Machine-learning estimates, not calculations

alpha-quartz SiO2 (P3221), K at a site normally held by Si as a nearest neighbour of the F_i defect / ML-estimated HSE06 (remark: shallow levels aren't counted) / transition level below conduction band (-2/-3): 3.38 eV
2H-WS2 (P63/mmc), Ca on W's site next to interstitial Mn / ML-estimated HSE06 (remark: shallow levels aren't counted) / distance of the +1/0 level below the conduction band: 1.41 eV
hexagonal GaN, H atom at an interstitial site paired with an O_i interstitial / estimated HSE06 (remark: shallow levels aren't counted) / CBM-referenced depth of ε(+1/-1): 1.17 eV
HfZrO4 (Pc), Ti_Zr substitutional defect paired with P at a site normally held by Zr at nearest-neighbour distance, an ordered alloy / ML-predicted HSE06 (remark: shallow levels aren't counted) / charge transition level (0/-2) below the conduction band minimum: 1.15 eV
wurtzite BeO (P63mc), O vacancy beside a C_Be substitution / ML-HSE06 (remark: shallow levels aren't counted) / depth of the -1/-2 level below the CBM: 2.7 eV
cubic Sc2O3 (Ia-3), Cu on Sc's site next to N on O's site / ML-estimated HSE06 (remark: shallow levels aren't counted) / charge transition level (+3/+2) below the conduction band minimum: 4.31 eV
4H-SiC, Pt on Si's site next to Sn on C's site / ML-estimated HSE06 (remark: shallow levels aren't counted) / transition level below conduction band (-1/-2): 0.52 eV
orthorhombic Si2N2O, O on N's site next to interstitial Li / ML-predicted HSE06 (remark: shallow levels aren't counted) / transition level below conduction band (+2/0): 3.68 eV
zinc-blende GaSb, Cl_Sb-O_i pair / ML-predicted HSE06 (remark: shallow levels aren't counted) / +2/0 thermodynamic level below the CBM: 0.41 eV
cubic BN, Lu replacing a B atom next to interstitial C / ML-predicted HSE06 (remark: shallow levels aren't counted) / E_C − ε(+1/0): 3.39 eV
β-Ga2O3, first-neighbour pair formed by Cl occupying one O site and substitutional Ta on the Ga site / estimated HSE06 (remark: shallow levels aren't counted) / CBM-referenced depth of ε(+2/+1): 0.97 eV
theta-Al2O3, In_Al-P_Al pair / estimated HSE06 (remark: shallow levels aren't counted) / CBM-referenced depth of ε(+2/0): 2.29 eV